Estimates for ideal, clean interfaces

| compound | functional | W_sep [J/m^2] |
|---|---|---|
| BaNiO3(11-20)/BaTe(100) stack | ML-predicted r2SCAN+rVV10 | 0.7 |